Within ML-r²SCAN, La4Pt3Ga (Pmm2) is found to have an interband ε_2 at 0.75 eV of 44.6.
BaSr2LaPt (P4/mmm) was studied in ML-r²SCAN, where its reflectivity (633 nm) equals 53.8 %.
Within ML-r²SCAN, Sr3Au2Al3 (Cmcm) is found to have a 12 component of the elastic stiffness tensor in Voigt notation of 34 GPa.
Within ML-r²SCAN+rVV10 shifted to the HSE06 gap, K6Al4HgSe10 (P-1) is found to have an α_direct at λ = 589 nm of 0.0 per μm.